Estimates from a network trained on simulations (not first-principles results).

Within ML-r²SCAN+rVV10, tetragonal V3B2(100) on top of rhombohedral Ba2BiSbO6(01-12), coincidence cell 3 (remark: this method failed a lab check) is found to have a work of separation of 2.91 J/m².
P63/mmc Tm(0001) on Pm-3m PdCu3(111) was studied in ML-r²SCAN+rVV10 (remark: this method failed a lab check), where its work of separation equals 3.58 J/m².
Within ML-r²SCAN+rVV10, Pnma NaMgF3(010) on P63mc PbI2(0001) [4H polytype] (remark: this method failed a lab check) is found to have a work of separation of 0.24 J/m².
Within ML-r²SCAN+rVV10, monoclinic Nb2Se3(10-1) on top of fcc Cu(110), coincidence cell 3 (remark: this method failed a lab check) is found to have a work of separation of 1.24 J/m².
trigonal BaZnO2(10-10) on top of tetragonal Ba4Sb2O(001) was studied in ML-r²SCAN+rVV10 (remark: this method failed a lab check), where its work of separation equals 1.35 J/m².
cubic YB6(111) on top of monoclinic Pd7Se2(100), coincidence cell 2 was studied in ML-r²SCAN+rVV10 (remark: this method failed a lab check), where its work of separation equals 2.59 J/m².
Within ML-r²SCAN+rVV10, I-43d Bi4Ge3O12(100) on I-42d SnO2(001) (remark: this method failed a lab check) is found to have a work of separation of 1.37 J/m².
cubic FeRh(100) on top of hexagonal Hf(0001) was studied in ML-r²SCAN+rVV10 (remark: this method failed a lab check), where its work of separation equals 5.19 J/m².